* PdF4 (010) contacted by Pt2Ge3 (100): ML-r2SCAN+rVV10 with HSE06 band edges (remark: this method failed a lab check) electron barrier 0.75 eV
* I4/mcm Zr2Ni(110) on Pca21 ZrO2(110): ML-r2SCAN+rVV10 with HSE06 band edges (remark: this method failed a lab check) electron barrier 1.09 eV
* LiCl (100) contacted by In (101): ML-r2SCAN+rVV10 with HSE06 band edges (remark: this method failed a lab check) electron barrier 3.63 eV
* Fm-3m ScS(100) on Fm-3m SrO(100): ML-r2SCAN+rVV10 with HSE06 band edges (remark: this method failed a lab check) electron barrier 0.58 eV
* AgCoO2 (0001) contacted by Nb2GaC (0001): ML-r2SCAN+rVV10 with HSE06 band edges (remark: this method failed a lab check) electron barrier 1.51 eV
* CaHI (001) contacted by TaC (100): ML-r2SCAN+rVV10 with HSE06 band edges (remark: this method failed a lab check) electron barrier 0.59 eV
* AlGaN2 (100) [wurtzite (11-20)] contacted by W2B (001): ML-r2SCAN+rVV10 with HSE06 band edges (remark: this method failed a lab check) electron barrier 1.48 eV
* CdF2 (110) contacted by SmRh (110), lattice match 2: ML-r2SCAN+rVV10 with HSE06 band edges (remark: this method failed a lab check; 4f levels left out) electron barrier -0.05 eV
* R-3c LaCuO3(01-12) on Pnma YCuS2(100): ML-r2SCAN+rVV10 with HSE06 band edges (remark: this method failed a lab check) electron barrier 2.05 eV
* Ba2ZnSb2 (010) contacted by Pd4Se (001): ML-r2SCAN+rVV10 with HSE06 band edges (remark: this method failed a lab check) electron barrier 0.34 eV
* P63/mmc Zr(0001) on I4/mmm Sr2ZnN2(001): ML-r2SCAN+rVV10 with HSE06 band edges (remark: this method failed a lab check) electron barrier 0.48 eV
* MgTiO3 (0001) contacted by Zr2InN (0001): ML-r2SCAN+rVV10 with HSE06 band edges (remark: this method failed a lab check) electron barrier 0.47 eV
* KBiS2 (10-14) contacted by Ta2N (10-10): ML-r2SCAN+rVV10 with HSE06 band edges (remark: this method failed a lab check) electron barrier -0.24 eV
* AlGaAs2 (100) [zincblende (110)] contacted by NiMnSb (100): ML-r2SCAN+rVV10 with HSE06 band edges (remark: this method failed a lab check) electron barrier 1.03 eV
* I4/mmm Y2BiO2(001) on Pca21 ZrO2(110), fit 2: ML-r2SCAN+rVV10 with HSE06 band edges (remark: this method failed a lab check) electron barrier 0.80 eV
* YTaO4 (001) contacted by ZrPtGe (100): ML-r2SCAN+rVV10 with HSE06 band edges (remark: this method failed a lab check) electron barrier 0.97 eV
* AgGaS2 (103) contacted by PtSi (100): ML-r2SCAN+rVV10 with HSE06 band edges (remark: this method failed a lab check) electron barrier 1.03 eV
* Li2O (111) contacted by WC (11-20): ML-r2SCAN+rVV10 with HSE06 band edges (remark: this method failed a lab check) electron barrier 3.22 eV
* Dy2O2Te (103) contacted by AlTi4N3 (0001): ML-r2SCAN+rVV10 with HSE06 band edges (remark: this method failed a lab check; 4f levels left out) electron barrier 0.00 eV
* InP (111)B contacted by Mo2GaC (0001): ML-r2SCAN+rVV10 with HSE06 band edges (remark: this method failed a lab check) electron barrier 0.37 eV
* Fm-3m TiN(100) on Pnna BiNbO4(010): ML-r2SCAN+rVV10 with HSE06 band edges (remark: this method failed a lab check) electron barrier 0.81 eV
* orthorhombic SrZrO3 (010) contacted by Mo2N (100): ML-r2SCAN+rVV10 with HSE06 band edges (remark: this method failed a lab check) electron barrier 1.42 eV
* MoSe2 (0001) contacted by HfSi (110): ML-r2SCAN+rVV10 with HSE06 band edges (remark: this method failed a lab check) electron barrier 0.43 eV
* GeS (100) contacted by Al (111): ML-r2SCAN+rVV10 with HSE06 band edges (remark: this method failed a lab check) electron barrier 0.79 eV
* Im-3m Fe(100) on Fm-3m CdO(100): ML-r2SCAN+rVV10 with HSE06 band edges (remark: this method failed a lab check) electron barrier -1.04 eV
* ScN (100) contacted by HfRu (111): ML-r2SCAN+rVV10 with HSE06 band edges (remark: this method failed a lab check) electron barrier -0.02 eV
* AlGa3N4 (010) [wurtzite (11-20)] contacted by HoHg (110): ML-r2SCAN+rVV10 with HSE06 band edges (remark: this method failed a lab check; 4f levels left out) electron barrier 1.42 eV
* P4/nmm TaMoN(001) on F-43m CdTe(110): ML-r2SCAN+rVV10 with HSE06 band edges (remark: this method failed a lab check) electron barrier 0.22 eV
* Pm-3n Nb3Au(110) on P6322 CaTa4O11(10-12): ML-r2SCAN+rVV10 with HSE06 band edges (remark: this method failed a lab check) electron barrier 0.74 eV
* Pm-3m HoHg(110) on P63/mmc CaIn2P2(10-12), fit 4: ML-r2SCAN+rVV10 with HSE06 band edges (remark: this method failed a lab check; 4f levels left out) electron barrier 0.94 eV
* hexagonal BN (0001) contacted by HfRu (110): ML-r2SCAN+rVV10 with HSE06 band edges (remark: this method failed a lab check) electron barrier 2.14 eV
* SrZn2P2 (0001) contacted by Ag (111): ML-r2SCAN+rVV10 with HSE06 band edges (remark: this method failed a lab check) electron barrier 0.75 eV